compound & space group & case & functional & remark & result \\
\hline
Na3AgGeNb2TeO12 & C2 & (201) surface & ML-r²SCAN & - & surface formation energy 0.91 J m⁻² \\
KMnRu3O8 & Cm & - & ML-HSE & - & predicted bandgap energy 0.49 eV \\
BaGe$_{3}$ScSr & C2/m, no. 12 & paired Ge-on-Ba and Ba-on-Ge antisites, charge: 0 & ML-r²SCAN & - & site-exchange energy for two neighboring atoms 3.39 eV \\
Al$_{2}$Se$_{4}$Zn & I$\bar{4}$, no. 82 & selenium antisite on the aluminum site & ML-HSE & further charges may be stable & (+/0) donor level above the valence band 1.12 eV \\